# Estimates from a network trained on simulations for known or invented materials

formula, space group, theory, predicted energy gap [eV]
HgTiTe₃, P1, ML-r2SCAN+rVV10, 0.00